These calculated values have been blurred a little, so none is exact.

Result for a V_O-Ca_La pair in rhombohedral perovskite LaAlO3, approximate r²SCAN level, E(d = 4.74 Å) − E(nearest pair) for q = +1 (lowest found): 0.0 eV.
System: Li3As(10-11) covered by LaSe(100) (remark: this method failed a lab check: a barrier's change between two metals on one substrate); functional: approximate r²SCAN+rVV10 with HSE06 band edges; p-type SBH: about 0.78 eV.
The entry for the Li2PdO2(001)/InSbS3(001) interface records the approximate r²SCAN+rVV10 with HSE06 band edges conduction band offset (film relative to the substrate) as about 1.79 eV.
What does approximate r²SCAN give for the upper bound to the energy barrier for migration in three dimensions of O-vacancy-assisted migration of O-site S in wurtzite BeO (neutral charge state) (remark: At the highest saddle the closed shell isn't the lowest electronic state)? about 5.78 eV.
The dopant segregation energy referenced to the bulk that approximate r²SCAN (VASP, relaxed) assigns to Sn for Si in plane 2 (site 3, with 1 Ti and 4 Si as neighbours) at a contact of amorphous Ti0.62Si0.38 on Si, sample 1 is about 0.07 eV.
The work of separation W_sep without relaxation that approximate r²SCAN assigns to largely disordered Mg on amorphous HfO2 with 2 O/nm² between them (remark: a learned potential made the glass) is about 2.45 J m⁻².
Approximate r²SCAN+rVV10 with HSE06 band edges puts the conduction band offset (film relative to the substrate) for I-43d Bi4Si3O12(110) on P4/nmm CaHI(001) at -0.50 eV.
The binding energy (positive = bound) for (Ga_Si-Mg_Si)^{0} formed from Ga_Si^{0} + Mg_Si^{0} for Ga on Si's site next to Mg on Si's site in α-quartz SiO2 (P3221) (remark: the host may rearrange around Mg_Si(0)), according to approximate PBE0, is 2.6 eV.
Q: What is the approximate HSE binding energy (positive = bound) for (Hf_Al-O_i)^{-1} formed from Hf_Al^{+1} + O_i^{-2} for an O_i-Hf_Al pair in corundum (Al2O3)? A: about 2.95 eV.
Entry for a F_O-Al_Si pair in hafnon (HfSiO4): approximate HSE binding energy (positive = bound) for (Al_Si-F_O)^{0} formed from Al_Si^{-1} + F_O^{+1} = about 1.3 eV.
For Sr3Hf/a-SiO2 (remark: a learned potential made the glass), the work of separation W_sep without relaxation expected from approximate r²SCAN is 3.37 J m⁻².
The approximate r²SCAN (VASP, on a learned potential's structure, cutoff ev: 450, mesh ang: 32, semicore: True) value of the per-defect segregation energy for a (10-15) grain boundary in Ru with S in hole 2 is about -1.7 eV.
In this work, the valence band offset (bottom layer relative to the top layer) for a BiBrTe/MoSi2N4 van der Waals heterostructure (remark: this method failed a lab check: barrier for holes) at the approximate r²SCAN+rVV10 with HSE06 band edges level is about -0.32 eV.
